Machine-learning estimates, not calculations

We ran surrogate r2SCAN+rVV10 on a film of pyrite-type PdAs2(111) on hexagonal CdS(0001)A (remark: this method failed a lab check: work of separation) and found that its work of separation W_sep is 1.07 J m-2.
We ran surrogate r2SCAN+rVV10 on a film of trigonal Ta2C(10-10) on tetragonal RbAlF4(100) (remark: this method failed a lab check: work of separation) and found that its work of separation W_sep is 1.14 J m-2.
We ran surrogate r2SCAN+rVV10 on a film of monoclinic Pt5Se4(001) on hexagonal Ta2AlC(0001) and found that its work of separation W_sep is 3.12 J m-2.
When a film of cubic BaF2(110) on chalcopyrite AgGaTe2(101) is calculated with surrogate r2SCAN+rVV10, the work of separation W_sep is 0.39 J m-2.
We ran surrogate r2SCAN+rVV10 on a film of CsCl-type HoRh(110) on α-Co2Si(101) and found that its work of separation W_sep is 3.65 J m-2.
When a film of orthorhombic SrSn(010) on orthorhombic Si2N2O(100) is calculated with surrogate r2SCAN+rVV10 (remark: this method failed a lab check: work of separation), the work of separation W_sep is 2.1 J m-2.
We ran surrogate r2SCAN+rVV10 on a film of CsCl-type YAg(110) on chalcopyrite CuAlTe2(001) (remark: this method failed a lab check: work of separation) and found that its work of separation W_sep is 1.7 J m-2.
When Pnma Ca2GeO4(100) on F-43m AlP(110) is calculated with surrogate r2SCAN+rVV10, the work of separation W_sep is 1.48 J m-2.
When a film of orthorhombic ZrSi(001) on monoclinic ZrO2(11-1) is calculated with surrogate r2SCAN+rVV10 (remark: this method failed a lab check: work of separation), the work of separation W_sep is 1.51 J m-2.
When a film of cubic HfN(100) on orthorhombic CaSc2O4(001) is calculated with surrogate r2SCAN+rVV10 (remark: this method failed a lab check: work of separation), the work of separation W_sep is 2.01 J m-2.
We ran surrogate r2SCAN+rVV10 on a film of cubic RuSi(110) on B2 TlCl(110) and found that its work of separation W_sep is 0.72 J m-2.
When a film of cubic Mo3Ga(100) on orthorhombic MgGeN2(100) is calculated with surrogate r2SCAN+rVV10 (remark: this method failed a lab check: work of separation), the work of separation W_sep is 2.79 J m-2.
We ran surrogate r2SCAN+rVV10 on a film of tetragonal NbP(103) on face-centered cubic Au(111) and found that its work of separation W_sep is 1.96 J m-2.
When a film of orthorhombic FeB(001) on cubic Ir(111) is calculated with surrogate r2SCAN+rVV10, the work of separation W_sep is 4.59 J m-2.
When a film of orthorhombic Sr2Sn(100) on orthorhombic SrCaSi(001) is calculated with surrogate r2SCAN+rVV10, the work of separation W_sep is 0.81 J m-2.
We ran surrogate r2SCAN+rVV10 on Fd-3m LuRh2(110) on Pm-3m SrMg(110) and found that its work of separation W_sep is 2.69 J m-2.